Task: estimate the ML-DFT-r2SCAN result for Co1 Ge1 Zr1 in P4/nmm, no. 129.
Answer: magnon band width 401 meV

Task: estimate the ML-r²SCAN with spin–orbit coupling result for F1 La1 Se2 in Pm, no. 6.
Answer: hole-band spin splitting 0.2 meV